## non-crystalline 76WO3·19SiO2·5TiO2
ML-r2SCAN+rVV10 results
remark: a learned potential made the glass
E_form: -2.4 eV/atom

## non-crystalline Al31Te27Se42
ML-r2SCAN+rVV10 results
remark: a learned potential made the glass
E_form: -0.5 eV/atom

## amorphous SiGaYOxNy (Si:Ga:Y = 74:16:10, O:N = 39:61)
ML-r2SCAN+rVV10 results
remark: a learned potential made the glass
E_form: -1.7 eV/atom

## non-crystalline As55Se45
ML-r2SCAN+rVV10 results
remark: a learned potential made the glass
E_form: 0.0 eV/atom

## non-crystalline 96.9HfO2·2.1Al2O3·1La2O3
ML-r2SCAN+rVV10 results
remark: a learned potential made the glass
E_form: -3.7 eV/atom

## non-crystalline Si0.83B0.17O1.417N0.332
ML-r2SCAN+rVV10 results
remark: a learned potential made the glass
E_form: -2.5 eV/atom

## non-crystalline 24.2Al2O3·41SiO2·18.6SrO·16.1HfO2
ML-r2SCAN+rVV10 results
remark: a learned potential made the glass
E_form: -3.2 eV/atom

## non-crystalline 41Al2O3·37Lu2O3·22La2O3
ML-r2SCAN+rVV10 results
remark: a learned potential made the glass
E_form: -3.6 eV/atom

## non-crystalline 56.2Al2O3·23.4TiO2·10.9ZnO·9.4CaO
ML-r2SCAN+rVV10 results
remark: a learned potential made the glass
E_form: -3.2 eV/atom

## non-crystalline B0.63Sr0.29Y0.08O0.825N0.353
ML-r2SCAN+rVV10 results
remark: a learned potential made the glass
E_form: -2.4 eV/atom

## non-crystalline Al38C62 (2.632 g/cc)
ML-r2SCAN+rVV10 results
remark: a learned potential made the glass
E_form: 0.3 eV/atom

## non-crystalline 56.2Al2O3·28.1PbO·15.6SiO2
ML-r2SCAN+rVV10 results
remark: a learned potential made the glass
E_form: -2.9 eV/atom

## amorphous Hf53Ge47 oxide
ML-r2SCAN+rVV10 results
remark: a learned potential made the glass
E_form: -2.8 eV/atom

## amorphous P26Hf50Te24
ML-r2SCAN+rVV10 results
remark: a learned potential made the glass
E_form: -0.9 eV/atom

## non-crystalline 76.5SiO2·20.4Al2O3·3.1Li2O
ML-r2SCAN+rVV10 results
remark: a learned potential made the glass
E_form: -3.0 eV/atom

## non-crystalline Fe36Zr3Si41P20
ML-DFT-r2SCAN results
remark: a learned potential made the glass
E_form: -0.1 eV/atom

## amorphous Si63Lu37 oxide
ML-r2SCAN+rVV10 results
remark: a learned potential made the glass
E_form: -3.2 eV/atom

## non-crystalline 24.2In2O3·46GeO2·29.8ZnO
ML-r2SCAN+rVV10 results
remark: a learned potential made the glass
E_form: -1.7 eV/atom

## non-crystalline 85.1ZrO2·8La2O3·6.9Nb2O5
ML-r2SCAN+rVV10 results
remark: a learned potential made the glass
E_form: -3.6 eV/atom

## a-Ni86P14
ML-DFT-r2SCAN results
remark: a learned potential made the glass
E_form: -0.1 eV/atom

## non-crystalline Ti12Si88 (2.475 g/cc)
ML-r2SCAN+rVV10 results
remark: a learned potential made the glass
E_form: 0.2 eV/atom

## non-crystalline O45H55 (1.783 g/cc)
ML-r2SCAN+rVV10 results
remark: a learned potential made the glass
E_form: -1.2 eV/atom

## non-crystalline 64.9HfO2·27MgO·8.1La2O3
ML-r2SCAN+rVV10 results
remark: a learned potential made the glass
E_form: -3.6 eV/atom

## non-crystalline Sr29Te23S48
ML-r2SCAN+rVV10 results
remark: a learned potential made the glass
E_form: -1.0 eV/atom